Properties predicted by machine learning for real and hypothetical materials

Within ML-r2SCAN+U and HSE06, orthorhombic VMoPWO<sub>8</sub> in Pna2<sub>1</sub>, #33 is found to have a static dielectric constant κ of 14.5.
Sr6Ca3Mg5CrO16 in P21/c was studied in ML-r2SCAN+U, where its CBM effective mass equals 14.6 mₑ.
Within ML-DFT-r2SCAN, a (31-1)-oriented surface of monoclinic CrNi<sub>2</sub>C<sub>2</sub> in C2, #5 is found to have an E<sub>surf</sub> of 1.69 J/m².
triclinic Ba<sub>3</sub>GaB<sub>9</sub>C<sub>6</sub>N<sub>4</sub> in P-1, #2 was studied in ML-DFT-r2SCAN (remark: without LO-TO splitting), where its highest Γ-point phonon frequency equals 1361 cm-1.
Pcca BiGaO3(100) on Fm-3m BaS(100) was studied in ML-r2SCAN+rVV10 with HSE06 band edges, where its VBM of BiGaO<sub>3</sub> relative to BaS equals -0.71 eV.
monoclinic MgZrN<sub>2</sub> in Cm, #8 was studied in ML-DFT-r2SCAN, where its estimated energy gap equals 1.48 eV.
rhombohedral Ni<sub>2</sub>Ir<sub>2</sub>Pt in R-3m, #166 was studied in ML-DFT-r2SCAN, where its estimated energy gap equals 0.00 eV.
amorphous In76Ag24 oxide was studied in ML-r2SCAN+rVV10 (remark: a learned potential made the glass), where its energy of formation from the elements equals -1.55 eV atom⁻¹.
the RbErO<sub>2</sub>(0001)/AgAlTe<sub>2</sub>(101) interface was studied in ML-r2SCAN+rVV10 with HSE06 band edges (remark: 4f levels left out), where its VBM of RbErO<sub>2</sub> relative to AgAlTe<sub>2</sub> equals 1.03 eV.
Within ML-DFT-r2SCAN, thortveitite-type Cd<sub>2</sub>V<sub>2</sub>O<sub>7</sub> is found to have an electronic contribution to the dielectric constant of 4.35.
Within ML-DFT-r2SCAN, amorphous SiO2/HfO2 with an oxide layer of 75% Sn and 25% Nd (remark: a learned potential made the glass; this method failed a lab check; the HfO2 is largely crystalline) is found to have a threshold-voltage change (ΔV<sub>TH</sub>) of -0.168 V.
The (100) surface of La2Ru7B8 in P42/m was studied in ML-DFT-r2SCAN, where its E<sub>surf</sub> equals 2.13 J/m².